Machine-learning estimates:

Within ML-r²SCAN with HSE06 band edges, the EuSi$_2$/Ge(001) metal-semiconductor junction (remark: this method failed a lab check) is found to have an electron barrier of 0.5 eV.

the Ni$_2$P/Ge(110) metal-semiconductor junction was studied in ML-r²SCAN with HSE06 band edges (remark: this method failed a lab check), where its electron barrier equals 0.6 eV.

Within ML-r²SCAN with HSE06 band edges, the TiB$_2$/6H-SiC(000$\bar{1}$) metal-semiconductor junction (remark: this method failed a lab check) is found to have an electron barrier of 0.2 eV.

the VPd$_3$/Si(001) metal-semiconductor junction, with interfacial Sr was studied in ML-r²SCAN with HSE06 band edges (remark: this method failed a lab check), where its electron barrier equals 0.5 eV.